# Properties predicted by machine learning for possibly hypothetical materials

Mg3Cu2O5 (magnesium copper oxide) (Immm) by ML-PBEsol+U (remark: without LO-TO splitting) → top optical phonon 593 cm⁻¹
Hf3Ti4Fe2NiRu8 (Amm2), (011) surface by ML-r2SCAN → surface energy 2.73 J/m²
ZrCo2 (Cmcm) by ML-r2SCAN → mean linear thermal expansion at 300 K 9.7 ppm/K
CuZn (110)/single-layer BiOCl junction by ML-r2SCAN+rVV10 with HSE06 band edges (remark: this method failed a lab check) → electron barrier -0.12 eV
R-3c Ga2O3(01-12) on Pnma GeSe(001), fit 2 by ML-r2SCAN+rVV10 with HSE06 band edges → valence offset (film less substrate) -3.09 eV
Pa-3 ZnSe2(110) on Cmcm BaZnOS(010) by ML-r2SCAN+rVV10 (remark: this method failed a lab check) → work of separation 0.58 J/m²
Na6O(PO4)Cl (F-43m) by ML-HSE06 → electronic permittivity 2.28
Nb4ZnC2As (P-6m2), one niobium and one carbon atom with their lattice sites swapped, charge: 0 by ML-r2SCAN → energy to exchange two nearby atoms 6.86 eV